Surrogate-model predictions for materials that may not exist (not first-principles results).

Q: What does ML-r2SCAN give for the InAs(100)/CaGe$_{2}$ interface?
A: The interfacial energy σ is -0.4 J m⁻².